Learned estimates of DFT results for known or invented materials

We ran ML-r²SCAN with HSE06's shift on In–Ge–Te–S glass (16 at.% In, 8 at.% Ge, 73 at.% Te and 3 at.% S) (remark: a learned potential made the glass; this method failed a lab check) and found that its predicted optical gap E$_{opt}$ from Tauc extrapolation is 0.66 eV.

We ran ML-r2SCAN on Ag5 La1 (No. 191) and found that its shear modulus is 24.7 GPa.